ML-r2SCAN predicts that tetragonal ordered WIn$_{0.5}$Al$_{3.5}$ [P$\bar{4}$m2, #115] has a plasma frequency of 1.97 eV.

ML-r2SCAN gives CuAu5Al4 [Immm] a plasma frequency of 6.36 eV.

ML-r2SCAN predicts that monoclinic Ca$_6$Ga$_5$Sn [C2/m, #12] has a plasma frequency of 3.75 eV.

ML-r2SCAN+rVV10 gives tetragonal La$_2$Bi [I4/mmm, #139] a plasma frequency of 2.83 eV.

ML-r2SCAN gives orthorhombic TaNiPt$_2$ [Pmmn, #59] a plasma frequency of 3.84 eV.

ML-r2SCAN gives orthorhombic Mg$_4$ZnFe$_3$Ag$_{16}$ [P222$_1$, #17] a plasma frequency of 4.62 eV.

ML-r2SCAN gives hexagonal LuAgSn [P$\bar{6}$2m, #189] a plasma frequency of 1.76 eV.

ML-r2SCAN+rVV10 predicts that Cs2MgPa2S6 [C2/m] has a plasma frequency of 0.42 eV.

ML-r2SCAN predicts that orthorhombic Ac$_2$Zr$_6$Ta$_9$Fe$_4$Ni$_2$ [Immm, #71] has a plasma frequency of 2.42 eV.

ML-r2SCAN predicts that LaRhZr4 [Pmma] has a plasma frequency of 2.62 eV.

ML-r2SCAN gives MgAu4Al3 [R3] a plasma frequency of 4.70 eV.

ML-r2SCAN predicts that tetragonal ScCuAl$_4$ [I4/mmm, #139] has a plasma frequency of 5.11 eV.

ML-r2SCAN predicts that orthorhombic Cr$_3$Fe$_6$Cu$_9$NiPt$_{17}$ [Fdd2, #43] has a plasma frequency of 3.26 eV.

ML-r2SCAN gives monoclinic Li$_2$AlV$_3$S$_8$ [C2/m, #12] an unscreened plasma frequency ω$_p$ from the r²SCAN functional of 0.60 eV.

ML-r2SCAN predicts that orthorhombic ordered Mg$_{0.75}$Zn$_{0.25}$ [Cmcm, #63] has a plasma frequency of 6.21 eV.

ML-r2SCAN predicts that Fe4Mo5Ir3Pd12Au2 [C2/m] has a plasma frequency of 3.01 eV.

ML-r2SCAN gives hexagonal Co$_3$Pd$_4$B$_3$ [P6$_3$mc, #186] a plasma frequency of 2.98 eV.

ML-r2SCAN gives La2Ni2Al3 [C2/m] a plasma frequency of 3.43 eV.

ML-r2SCAN, from the Fermi surface predicts that cubic TiRh$_3$ [Pm$\bar{3}$m, #221] has a mean intraband plasma frequency of 6.16 eV.

ML-r2SCAN predicts that orthorhombic CaCoGa$_4$ [Cmcm, #63] has a plasma frequency of 4.45 eV.

ML-r2SCAN predicts that LaSc2Cu9 [P63/mmc] has a plasma frequency of 3.50 eV.

ML-r2SCAN gives orthorhombic La$_2$HfMg [Amm2, #38] a plasma frequency of 2.53 eV.

ML-r2SCAN predicts that inverse Heusler Fe$_2$CoGa has a plasma frequency of 6.39 eV.

ML-r2SCAN predicts that NaNbTe2 [R-3m] has a plasma frequency of 1.91 eV.